Estimates, from a fitted model

Columns: ML-estimated volume per atom [Å³]; ML-estimated ΔH_f [eV/atom]
Zr₃Al₄Fe₆Ge₆C₃, 13.48 -0.45
Zr₂Ni₂GaSb [I-42d], 17.93 -0.79
SmNiSb, 21.8 -0.98
RbLiHfTe3, 32.0 -1.14
SnTe2, 31.5 -0.21
MnTlCoF₇, 13.87 -2.33
Li₀.₈Zn₀.₂Ge₁.₈₅Ga₀.₁₅N₃, 11.44 -0.50
RbAg5Te3, 26.7 -0.34
CaLa₂O₄, 15.76 -3.57
DyRhO₃, 11.38 -2.50
Ba2I2Se, 40.9 -2.21
Cs2Ba3Te4, 45.6 -1.75
SrTi₀.₇₆Zr₀.₂₄O₃, 12.31 -3.50
SrTiAl₃, 21.1 -0.36
Na₃CuAsHClO₅ [Pnma], 13.69 -1.61
BCl2, 24.7 -0.93
Na2BH4C5F2, 10.88 -0.74
BaNb₈O₁₄, 12.39 -2.74
CoH₁₂Cl₂O₁₄, 9.68 -0.75
Ba₂TaSO₄F₃, 16.36 -3.22
Ba3CuH10Br2N2 [Pbcm], 15.63 -0.81
In₂MnCoO₆ [P2₁/c], 10.70 -1.77
Ba3P3IO10, 17.34 -3.01
BeHfN₂, 10.03 -1.58